| crystal | space group | case | functional | result |
|---|---|---|---|---|
| Tb5Ge3B | P63/mcm | - | ML-r²SCAN | formation energy from the elements -0.8 eV/atom |
| Y2ScN3 | P-3m1 | (10-11) surface | ML-RPBE | E_ads(N) from RPBE 0.8 eV |